Crystal; Space group; Functional; Atomisation energy per atom [eV atom⁻¹]
SrLaAgGa; F-43m; ML-DFT (r2SCAN); 3.22
Cs2PtBr3Cl; Amm2; ML-r2SCAN+rVV10; 3.30
Mg2MnH6; P42/mnm; ML-DFT (r2SCAN); 2.49
Sb4ZrPt5; P2221; ML-DFT (r2SCAN); 5.04